Y8AsP3Zn4 [R-3m] was studied in ML-r²SCAN+rVV10, where its absorptive part of the interband relative permittivity at 1.25 eV equals 14.

CaRh2Sc3 [P6/mmm] was studied in ML-r²SCAN, where its absorptive part of the interband relative permittivity at 1.25 eV equals 23.

Ca3Pd12Ag [P4/mmm] was studied in ML-r²SCAN, where its absorptive part of the interband relative permittivity at 1.25 eV equals 23.

Within ML-r²SCAN, InGa3CoCu3Ni12 [P2/m] is found to have an absorptive part of the interband relative permittivity at 1.25 eV of 37.